Surrogate-model predictions

At the ML-r2SCAN+rVV10 level, Pd2Ge (11-21) on a SrAg5 (0001) substrate shows a work of separation of 2.2 J/m².
According to ML-r2SCAN+rVV10, Pm-3m SmRh(110) on Pm-3m ScPt3(111) has a work of separation of 3.3 J/m².